ML estimates for materials that may not exist (not calculations).

[ML-r2SCAN+rVV10] amorphous Hf0.47Si0.31La0.22O1.375N0.344 (remark: a learned potential made the glass): formation energy = -3.10 eV/atom
[ML-r2SCAN+rVV10] amorphous Si38N38Al24 oxide (remark: a learned potential made the glass): formation energy = -2.43 eV/atom
[ML-r2SCAN+rVV10] amorphous Si15C57O11H17 (2.649 g/cc) (remark: a learned potential made the glass): formation energy = -0.12 eV/atom
[ML-r2SCAN+rVV10] amorphous Si0.57Mg0.35Lu0.08O0.98N0.42 (remark: a learned potential made the glass): formation energy = -2.45 eV/atom